At the ML-HSE06 level, Rb2MnBr3Cl (space group Ama2) shows a predicted energy band gap of 4.92 eV.